Predictions of a model fitted to DFT for possibly hypothetical materials (not calculations)

Within ML-r²SCAN+rVV10, CuIn2Sr8Te7As3 [P-1, no. 2] is found to have a predicted band gap of 1.28 eV.